{"compound": "Ca₂CuO₂Cl₂ bilayer", "method": "ML-r²SCAN+rVV10", "remark": "this method failed a lab check", "work of separation [J m⁻²]": 0.31}
{"compound": "Cs10In2As3W5S20", "space_group": "P212121", "system": "Cs migration by the vacancy mechanism, charge: 1, path: the easiest", "method": "ML-r²SCAN+rVV10 on a learned potential's paths", "migration barrier Em [eV]": 0.6}
{"compound": "NiAl (110) bonded to SnO (001)", "method": "ML-r²SCAN+rVV10 with HSE06 band edges", "n-type SBH [eV]": -0.3}
{"compound": "Ba₂ErSbO₆", "space_group": "C2/m, monoclinic", "system": "Ge(Sb) defect", "method": "an ML model of the study of a defect (r²SCAN, against HSE06's band edges, with one trapped carrier's self-interaction removed)", "remark": "further charges may be stable", "E_form (mid-gap Fermi level, growth conditions favoring the defect) [eV]": 0.2}
{"compound": "Be₂GeSb₄", "space_group": "P2₁2₁2, orthorhombic", "system": "(001) surface, from the bulk band edges", "method": "ML-r2SCAN", "ionization energy [eV]": 4.6}
{"compound": "junction between PbGe₀.₂₅Zr₀.₇₅O₃ and Pb₀.₅Sr₀.₅ZrO₃, pseudomorphic on Ba₀.₅Sr₀.₅HfO₃(001)", "method": "an ML model of a dielectric-dependent hybrid + spin-orbit coupling", "remark": "this method failed a lab check", "conduction band discontinuity ΔEc (positive if higher in Sr₀.₅Pb₀.₅ZrO₃) [eV]": 1.1}
{"compound": "amorphous As40Se60", "method": "ML-r²SCAN+rVV10", "remark": "a learned potential made the glass", "modulus of elasticity in tension [GPa]": 15}
{"compound": "Ba2YSbO6", "space_group": "P21/c", "system": "O vacancy", "method": "ML-r²SCAN with HSE06 band edges", "remark": "further charges may be stable", "charge-state transition level (0/+) referenced to the VBM [eV]": 2.7}
{"compound": "amorphous C28Al72 at 2.722 g/cm³", "method": "ML-r²SCAN+rVV10", "remark": "a learned potential made the glass", "energy of formation [eV per atom]": 0.1}
{"compound": "Ruddlesden-Popper Ba₂ZrS₄", "system": "S vacancy (V(S)) diffusion, ion charge: -2, path: the easiest", "method": "ML-r²SCAN+rVV10 on a learned potential's paths", "migration barrier Em [eV]": 0.7}
{"compound": "LiBiSe₂", "space_group": "P3̄m1, trigonal", "method": "ML-r²SCAN+rVV10", "hole mass [m_e]": 0.6}
{"compound": "NiPt₄", "space_group": "I4/m, tetragonal", "system": "(121) surface", "method": "an ML model of the study of adsorption in HSE06 (starting from r²SCAN's structures)", "E_ads(S) from HSE06 [eV]": -1.6}
{"compound": "Ga₅As₂Ir₃Se₅", "space_group": "Cc, monoclinic", "method": "ML-r2SCAN", "high-frequency dielectric constant ε∞": 14}
{"compound": "BeYScGeN₄", "space_group": "I4̄, tetragonal", "method": "ML-r²SCAN, quasi-harmonic to first order", "αV/3 at 300 K (r2SCAN) [ppm/K]": 6}
{"compound": "ZrB12 on Ga2AsP(110)", "method": "ML-r²SCAN with HSE06 band edges", "remark": "this method failed a lab check", "n-type SBH [eV]": 0.8}
{"compound": "Fm3̄m Pd (111)/P6₃/mmc K₃Sb (0001)", "method": "ML-r²SCAN+rVV10 with HSE06 band edges", "remark": "this method failed a lab check", "n-type SBH [eV]": -0.2}
{"compound": "Pd₂As/3C-SiC (110) Schottky contact", "method": "ML-r2SCAN", "γ_int [J m⁻²]": 1.6}
{"compound": "VSi₂", "space_group": "Fddd, orthorhombic", "system": "(010) surface", "method": "ML-BEEF-vdW, on RPBE's structures", "BEEF-vdW oxygen adsorption energy E_ads [eV]": -1.3}
{"compound": "amorphous aluminum hafnium silicon oxynitride (Hf/(Al+Hf+Si) = 0.17, Si/(Al+Hf+Si) = 0.07, N/(N+O) = 0.6)", "method": "ML-r²SCAN with HSE06's shift", "remark": "a learned potential made the glass; this method failed a lab check", "estimated Tauc gap energy ET [eV]": 4.0}
{"compound": "Sm₂Ir₂Ag", "space_group": "C2/c, monoclinic", "system": "(111̄) surface", "method": "an ML model of the study of adsorption in HSE06 (starting from r²SCAN's structures)", "E_ads(S) from HSE06 [eV]": -2.8}
{"compound": "Sr (001) bonded to MoB (110)", "method": "ML-r²SCAN+rVV10", "remark": "this method failed a lab check", "work of separation [J m⁻²]": 1.9}
{"compound": "DyYTi₂Se₆", "space_group": "P3, trigonal", "method": "ML-r2SCAN", "modulus of rigidity [GPa]": 32}
{"compound": "amorphous silicon aluminum oxynitride (Al/(Si+Al) = 0.18, N/(N+O) = 0.39)", "method": "an ML model of a learned potential", "dens. [g/cm³]": 2.7}
{"compound": "β-Al0.25In0.25Ga1.5O3/β-Al0.75Ga1.25O3 on β-Al0.75In0.5Ga0.75O3(−201)", "method": "an ML model of a dielectric-dependent hybrid + spin-orbit coupling", "remark": "this method failed a lab check", "conduction band discontinuity ΔEc (positive if higher in β-Al₀.₇₅Ga₁.₂₅O₃) [eV]": 0.4}
{"compound": "Y₁₀Si₃P₇", "space_group": "C2/m, monoclinic", "method": "ML-r2SCAN", "formation energy from the elements [eV per atom]": -1.5}
{"compound": "Ti₃C₂Cl₂/1L MoSSe (Se side down)", "method": "ML-r²SCAN+rVV10", "unrelaxed separation energy per unit area [J m⁻²]": 0.3}
{"compound": "W₅NbPd₁₂", "space_group": "P4̄m2, tetragonal", "method": "ML-r²SCAN+rVV10", "ωp [eV]": 4.3}
{"compound": "VIr/O-terminated diamond (001) Schottky contact", "method": "ML-r2SCAN", "γ_int [J m⁻²]": -2.8}
{"compound": "junction between Ge₀.₉₀₆₂₅Si₀.₀₉₃₇₅ and In₀.₅Al₀.₄₃₇₅Ga₀.₀₆₂₅As, pseudomorphic on In₀.₂₅Al₀.₇₅As(001)", "method": "ML-HSE06 + spin-orbit coupling", "remark": "this method failed a lab check", "conduction band discontinuity ΔEc (positive if higher in In₀.₅Al₀.₄₃₇₅Ga₀.₀₆₂₅As) [eV]": 0.1}
{"compound": "amorphous Sb80Ge20 oxide", "method": "ML-r²SCAN+rVV10", "remark": "a learned potential made the glass", "modulus of elasticity in tension [GPa]": 69}
{"compound": "Pm3̄m CsAu (110) grown on Fd3̄m ZnAl₂O₄ (111)", "method": "ML-r²SCAN+rVV10 with HSE06 band edges", "valence band discontinuity ΔEv (positive if higher in CsAu) [eV]": 2.3}
{"compound": "amorphous Ta36Mo31Te19Al14 oxide", "method": "ML-r²SCAN+rVV10", "remark": "a learned potential made the glass", "dens. [g/cm³]": 5.8}